Q: What does ML-r2SCAN+rVV10 give for a neutral oxygen monovacancy (V(O)) in orthorhombic TlSmMo2O8 (Pbcn) (in the oxygen-rich limit) (remark: 4f moments left out)?
A: The change of net moment is 0.0 μB.